Estimated by a model fitted to DFT

Within ML-estimated DFT-HSE06, V(O)-mediated C(O) diffusion in monoclinic hafnium dioxide (doubly positive) is found to have a migration barrier of 2.31 eV.
Within ML-DFT-HSE06, Cd migration by the vacancy mechanism in ZrO2 (P21/c) (monoclinic, on Zr's site, paired with a vacancy of Zr, charge -6) is found to have a migration barrier of 2.2 eV.